Neural-network predictions for real and hypothetical materials:

[ML-r2SCAN+rVV10] Mg3Al4Zn3P8 [P1]: hole effective mass = 0.7 m0
[ML-r2SCAN+rVV10] rhombohedral LaAlO₃(10-14)/cubic BaSnO₃(100) interface (remark: this method failed a lab check): work of separation = 1.9 J/m^2
[ML-r2SCAN+rVV10 with HSE06 band edges] germanium(IV) sulfide (GeS₂) [P2₁/c, monoclinic], Fe at the Ge position, at the defect's most favorable μ limit (remark: further charges may be stable): formation energy with the Fermi level at midgap = 1.1 eV
[ML-r²SCAN] Ta₂Ni₃Cu (103) [P4mm, tetragonal]: workfunction = 4.5 eV
[ML-r²SCAN] BaCuIn₃ [I4mm, tetragonal]: heat of formation = -0.4 eV/atom
[ML-DD-r2SCANH] TiCuTeSe [P3m1, trigonal]: estimated band-gap energy = 0.6 eV
[ML-r2SCAN+rVV10 with HSE06 band edges] bcc Na(110)/β-TeO₃(11-20) contact, coincidence cell 2 (remark: this method failed a lab check): electron injection barrier = -0.3 eV
[ML-r2SCAN with HSE06 band edges] TiNiGa/GaN(000-1) metal-semiconductor junction (remark: this method failed a lab check): electron injection barrier = 0.9 eV
[ML-r2SCAN with hybrid band edges] amorphous Hf0.7Lu0.3O1.85 on monolayer MoSe2 (remark: a learned potential made the glass; this method failed a lab check): conduction-band offset ΔEc (barrier for electrons) = 2.3 eV
[ML-r²SCAN] MoPt₃ [Pm-3m, cubic]: shear modulus μ = 104 GPa
[ML-r²SCAN] Mg₃Co₄Sn₃O₁₄ [P3, trigonal]: bulk modulus B0 = 176 GPa
[ML-r²SCAN] YZn4Sn [Cmmm]: room-temperature resistivity = 21 micro-ohm cm